# Estimates from a network trained on simulations

Compound  Space group  Theory  Remark  Result
monolayer GeS on Cu(100)  -  ML-r²SCAN+rVV10 with HSE06 band edges  this method failed a lab check  electron barrier 0.87 eV
AlBiNi₃Ta₂Te₁₁  Pbam  ML-DFT (r2SCAN)  -  mean electron mass 0.66 electron masses